Calculated results with some random noise added

approximate hybrid DFT (HSE06) gives an indium monovacancy complexed with a magnesium-for-indium substitution (V_In–Mg_In) in cubic indium oxide (remark: Mg_In–v_In(-4) may not be converged) an association energy for Mg_In^-1 + V_In^-3 → (Mg_In-V_In)^-4 (positive = bound) of -1.1 eV.
approximate DFT (r2SCAN) predicts that the molybdenum–vacancy pair moving on the gold sublattice in gold has an E_m (3D) of 1.3 eV.